Rough figures, taken from calculations and perturbed at random

With approximate HSE06, we obtain for an extra O atom between lattice sites next to a single Si vacancy in 4H-SiC (P63mc) (remark: v_Si–O_i(0) can rearrange into a lower defect; v_Si–O_i can rearrange into a lower defect; v_Si can rearrange into a lower defect) a binding energy with pair and constituents neutral of 3.42 eV.

With approximate r2SCAN, we obtain for Sn on Y moving with a neighbouring V_Y [-2] in rhombohedral YOF a rate-limiting migration barrier (within the (0 0 1) plane) of 3.01 eV.

With approximate HSE06, we obtain for Si substituting for Al paired with the Sc-on-Al substitution at nearest-neighbour distance in wurtzite AlN (P63mc) a binding energy (positive if they attract) (Sc_Al(0) + Si_Al(-1) → Sc_Al–Si_Al(-1)) of 0.64 eV.

Calculations on the 1NN complex of substitutional Ge on the Si site with interstitial O in α-quartz SiO2 with approximate HSE06 yield a E(0/-1) − E_VBM of 3.84 eV.

With approximate HSE06, we obtain for a C_O substitution paired with a hydrogen atom at an interstitial site in α-Al2O3 (R-3c) a transition level for +1/0 relative to the VBM of 2.33 eV.

Calculations on Al at a site normally held by Ga with the F-on-N substitution as its nearest neighbour in wurtzite GaN with approximate HSE06 yield a fixed-charge binding energy (q = 0) of 0.45 eV.

Calculations on the nearest-neighbour configuration of P on the S sublattice and one O atom in place of a host S atom in bulk 2H-MoS2 with approximate HSE06 yield a binding energy (positive if they attract) (between neutral defects) of 0.33 eV.

With approximate r2SCAN, we obtain for the Ga interstitial in the +1 charge state in Si2N2O (orthorhombic) a rate-limiting migration barrier (along [0 0 1]) of 0.41 eV.

Calculations on an empty Al lattice site immediately neighbouring substitutional N on the O site in rhombohedral LaAlO3 (R-3c) with approximate HSE06 yield a transition level above valence band (-3/-4) of 2.83 eV.

Calculations on the nearest-neighbour pair of Cu at an interstitial site and a single Sr atom replacing Hf in monoclinic HfO2 (P21/c) with approximate HSE06 yield a binding energy with the Fermi level at mid-gap of 0.56 eV.

With approximate HSE06, we obtain for a complex of C replacing an O atom and a Si atom occupying a Hf site in Hf0.5Zr0.5O2 in hafnia's polar orthorhombic form, with Hf and Zr in alternate (001) planes a binding energy of the neutral pair of 2.25 eV.

Calculations on interstitially diffusing W in the +3 charge state in litharge-type SnO (unpaired electrons: 1) with approximate r2SCAN (remark: r2SCAN's barrier changed by +0.41 eV from the smaller supercell to the larger, so it may not be converged in the cell's size) yield a kinetic barrier to long-range diffusion (within the (0 0 1) plane) of 1.86 eV.